Approximate values from a learned model for materials that may not exist (not first-principles results).

Formula	Symmetry	Functional	Magnitude of the hydrostatic piezoelectric coefficient dh [pC/N]
AlPSeS₃	P1, No. 1	ML-r2SCAN	1.26
lead yttrium protactinium sulfide (Pb₂YPaS₆)	R3, No. 146	ML-r2SCAN+rVV10 and r2SCAN	12.81
BTa₃(VO₄)₆	P1, No. 1	ML-r2SCAN+U and HSE06	4.05
Ag₃VO₃S	R3m, No. 160	ML-r2SCAN	1.53